{"formula": "La3Al4Ge2", "sg": "P-62m", "xc": "ML-r²SCAN", "maximum ρλ over the transport axes [×10⁻¹⁶ Ω m²]": 43.8}
{"formula": "Sc8Pt7Al15", "sg": "Imm2", "xc": "ML-r²SCAN", "maximum ρλ over the transport axes [×10⁻¹⁶ Ω m²]": 89}
{"formula": "LaAu3Sn2", "sg": "Immm", "xc": "ML-r²SCAN", "maximum ρλ over the transport axes [×10⁻¹⁶ Ω m²]": 37.3}
{"formula": "W4Pt5Cu", "sg": "P4/mmm", "xc": "ML-r²SCAN", "maximum ρλ over the transport axes [×10⁻¹⁶ Ω m²]": 28.2}
{"formula": "CrIrRu16Rh3", "sg": "C2", "xc": "ML-r²SCAN", "maximum ρλ over the transport axes [×10⁻¹⁶ Ω m²]": 9.7}
{"formula": "Pd5Cu2Zn", "sg": "I4/mmm", "xc": "ML-r²SCAN", "maximum ρλ over the transport axes [×10⁻¹⁶ Ω m²]": 10.8}
{"formula": "CoPt2Zn8", "sg": "Immm", "xc": "ML-r²SCAN", "maximum ρλ over the transport axes [×10⁻¹⁶ Ω m²]": 30.7}
{"formula": "La2Pd4AgAl3", "sg": "P-4m2", "xc": "ML-r²SCAN", "maximum ρλ over the transport axes [×10⁻¹⁶ Ω m²]": 26.7}
{"formula": "Mn2Ni5Zn2", "sg": "C2/m", "xc": "ML-r²SCAN", "maximum ρλ over the transport axes [×10⁻¹⁶ Ω m²]": 20.2}
{"formula": "Mg2Ni5Si4", "sg": "Fmmm", "xc": "ML-r²SCAN", "maximum ρλ over the transport axes [×10⁻¹⁶ Ω m²]": 21.9}
{"formula": "Pd2Fe4Cd", "sg": "C2/m", "xc": "ML-r²SCAN", "maximum ρλ over the transport axes [×10⁻¹⁶ Ω m²]": 13.9}
{"formula": "Al5Cr4Ag", "sg": "P4/mmm", "xc": "ML-r²SCAN", "maximum ρλ over the transport axes [×10⁻¹⁶ Ω m²]": 76}
{"formula": "La11Mg9Co4", "sg": "Cmmm", "xc": "ML-r²SCAN", "maximum ρλ over the transport axes [×10⁻¹⁶ Ω m²]": 53}
{"formula": "MgAg3Ni4", "sg": "P2/m", "xc": "ML-r²SCAN", "maximum ρλ over the transport axes [×10⁻¹⁶ Ω m²]": 13.6}
{"formula": "Ca6PtGe5", "sg": "P2_1", "xc": "ML-r²SCAN", "maximum ρλ over the transport axes [×10⁻¹⁶ Ω m²]": 131}
{"formula": "Ca2Ni7InP3", "sg": "I-4m2", "xc": "ML-r²SCAN", "maximum ρλ over the transport axes [×10⁻¹⁶ Ω m²]": 80}
{"formula": "Zn2Ni3Sn4", "sg": "Cmce", "xc": "ML-r²SCAN", "maximum ρλ over the transport axes [×10⁻¹⁶ Ω m²]": 22.4}
{"formula": "Ba5Ti2In2SiBr4", "sg": "I4/m", "xc": "ML-r2SCAN+rVV10", "maximum ρλ over the transport axes [×10⁻¹⁶ Ω m²]": 369}
{"formula": "YPd3Si4", "sg": "P4/mmm", "xc": "ML-r²SCAN", "maximum ρλ over the transport axes [×10⁻¹⁶ Ω m²]": 28.1}
{"formula": "Ta3CuPt2", "sg": "P4/mmm", "xc": "ML-r²SCAN", "maximum ρλ over the transport axes [×10⁻¹⁶ Ω m²]": 17.6}
{"formula": "V6InRu", "sg": "Amm2", "xc": "ML-r²SCAN", "maximum ρλ over the transport axes [×10⁻¹⁶ Ω m²]": 21.4}
{"formula": "Sr3Ni6KB2", "sg": "R-3m", "xc": "ML-r²SCAN", "maximum ρλ over the transport axes [×10⁻¹⁶ Ω m²]": 38.9}
{"formula": "Pu11MgPbAu3", "sg": "P-1", "xc": "ML-r²SCAN", "maximum ρλ over the transport axes [×10⁻¹⁶ Ω m²]": 58}
{"formula": "Y2Nb3Co3Pd", "sg": "P2_1", "xc": "ML-r²SCAN", "maximum ρλ over the transport axes [×10⁻¹⁶ Ω m²]": 39.3}